ML-r2SCAN with HSE06 band edges predicts that the V_O defect in NbBiO₄ [Pna2₁, orthorhombic] (in the growth that favours it most) (remark: further charges may be stable) has a defect formation energy E^f for a mid-gap Fermi level of 0.0 eV. ML-r2SCAN meta-GGA gives melt-quenched amorphous 76.4SiO₂–18.8HfO₂–4.7B₂O₃ (mol%) (remark: a learned potential made the glass) a static relative permittivity of 5.2.